Estimates, from a fitted model

Columns: ML-estimated lattice constant a [ångströms]; ML-estimated formation enthalpy [eV/atom]; ML-estimated modulus of rigidity [GPa]
F6LiRb2V (Fm-3m) is 7.14 -3.22 24.5
tetragonal Hf1 Lu1 Si1 (P4/nmm) is 4.004 -0.73 58
trigonal Au3 C6 Co1 N6 Rb1 (P312) is 6.83 0.24 10.0
Rb2NaEuCl6 (Fm-3m) is 10.93 -2.35 10.2
hexagonal Cu2 Tl1 (P63/mmc) is 4.396 0.14 24.4
Ca2Zn2AgAs3 (P63/mmc) is 4.228 -0.78 36.6
hexagonal In1 Ru2 (P63/mmc) is 4.027 0.10 65
hexagonal C1 Mo6 Si2 (P-62m) is 7.52 -0.24 112
Ru0.9Rh0.1 (P63/mmc) is 3.959 -0.01 185
B2Te5Sn2Si (P4/mbm) is 8.57 -0.09 16.6
Ba(AgTe)2 (P-3m1) is 4.821 -0.88 14.0
hexagonal Hf0.0323Nb0.0017Mo0.816B2 (P6/mmm) is 3.134 -0.40 187
cubic Ti0.76Hf0.24C (Fm-3m) is 4.620 -0.98 185
tetragonal Cu2 Pd1 (I4/mmm) is 3.280 -0.11 46.7
Y5SiIn2 (I4/mcm) is 9.34 -0.63 35.4
rhombohedral Ni3 O2 Tl2 (R-3m) is 4.611 -0.59 27.1
MnNi0.3Cu0.7Sb (F-43m) is 6.233 -0.19 39.0
Ag3As0.6Sb0.4S3 (R3c) is 11.36 -0.18 7.4
hexagonal Dy0.8Y2.2SiNi0.5O7 (P63) is 8.61 -3.53 73
Yb2O10V3 (P4/mbm) is 7.18 -3.01 53
trigonal Ni1 Os1 Si6 Sr2 (P-3m1) is 4.506 -0.48 58
cubic PbS0.86Se0.14 (Fm-3m) is 6.34 -0.50 29.0
cubic B1 F6 K2 Na1 (Fm-3m) is 9.04 -3.20 17.5
tetragonal CaFe0.09S1.91Sn2 (I4/mmm) is 4.901 -1.05 22.0